Output of a DFT surrogate.

ML-r2SCAN+U gives the (10-11) surface of GdInO3 [P63/mmc] (from the bulk band edges) an ionization potential of 5.18 eV.
ML-r2SCAN meta-GGA predicts that In$_{3}$Ir$_{5}$ [C2/m] has a plasma frequency of 3.16 eV.
ML-r2SCAN+rVV10 with HSE06 band edges gives Fm-3m Al(110) on Pnma GdScO3(100) (remark: this method failed a lab check; 4f levels left out) an electron barrier of 2.16 eV.
ML-r2SCAN+rVV10 with HSE06 band edges predicts that monolayer MoTe$_{2}$ on an In(101) electrode (remark: this method failed a lab check) has an electron barrier of 0.36 eV.
ML-r2SCAN+U gives ZnV3O8 [Cm] a shear modulus of 48.1 GPa.
ML-r2SCAN+U gives CoCrV$_{4}$O$_{12}$ [C2/m] a predicted band gap of 0.75 eV.
ML-HSE06 hybrid DFT predicts that AlBS$_{3}$ [Pna2$_{1}$] has an electronic permittivity of 4.99.
ML-r2SCAN meta-GGA gives amorphous SiO2/HfO2 with an oxide layer of 75% V and 25% Ca (remark: a learned potential made the glass; this method failed a lab check; the HfO2 is largely crystalline) a threshold shift of -0.361 V.
ML-r2SCAN meta-GGA gives the (110) surface of KNaLiPS4 [Pnc2] (from the bulk band edges) an ionization potential of 5.02 eV.
ML-r2SCAN meta-GGA gives the ScNi/β-Ga$_{2}$O$_{3}$(010) contact an interface energy of -2.99 J/m².
ML-r2SCAN+rVV10 predicts that AgMg$_{2}$GaSe$_{4}$ [I$\bar{4}$2m] has a mean electron mass of 0.191 electron masses.
an ML model of a dielectric-dependent hybrid + SOC predicts that NaTaO3/KNb0.25Sb0.75O3 on K0.5Ag0.5TaO3(001) (remark: this method failed a lab check) has an electron barrier from the first layer into the second of -1.30 eV.
ML-HSE06 + SOC gives an InGaP (In fraction 0.8125)/Hg$_{0.3125}$Zn$_{0.3125}$Mg$_{0.375}$Se heterostructure, pseudomorphic on InP(001) (remark: this method failed a lab check) a hole barrier from the first layer into the second of 0.43 eV.
ML-r2SCAN meta-GGA predicts that CuZn on amorphous ZrO2 (remark: a learned potential made the glass; this method failed a lab check) has an effective work function of 3.95 eV.
ML-r2SCAN on a learned potential's paths gives Fe migration by the vacancy mechanism in Fe5SiB2 [I4/mcm] (path: the easiest) a migration barrier of 1.69 eV.
ML-r2SCAN meta-GGA predicts that Fe4Co18PdRu [P-3m1] has a resistivity at 300 K of 10.7 μΩ cm.
ML-DD-r2SCANH with spin-orbit coupling gives BiAsSe3 [P21/c] a predicted band gap of 1.31 eV.
ML-r2SCAN meta-GGA gives In$_{2}$Hf$_{3}$O$_{9}$ [C2] a static permittivity of 21.4.
ML-r2SCAN+rVV10 predicts that TlHoSe$_{2}$ [R$\bar{3}$m] (at T = 300 K) has an isotopically pure lattice thermal conductivity of 1.60 W/(m K).
ML-r2SCAN+rVV10 with HSE06 band edges gives a vacant indium site (Va$_{\mathrm{In}}$) in InGaP$_{2}$ [P$\bar{4}$m2] (in the growth limit that most favours this defect) (remark: further charges may be stable) a formation energy with Fermi level in mid gap of 2.89 eV.
ML-HSE06 + SOC predicts that a GaAsSb (Sb fraction 0.1875)/ZnSTe (Te fraction 0.5625) heterostructure, pseudomorphic on Ge(110) (remark: this method failed a lab check) has an electron barrier from the first layer into the second of 0.40 eV.
ML-r2SCAN meta-GGA gives the (112) face of CdMnS$_{2}$ [P$\bar{4}$m2] an ionization potential of 6.01 eV.
ML-r2SCAN meta-GGA predicts that Zr5Bi3Se [Pm] has a plasma frequency of 2.23 eV.
ML-r2SCAN meta-GGA predicts that the (001) face of CsNa$_{2}$BN$_{2}$ [I4/mmm] has a surface energy of 0.38 J/m².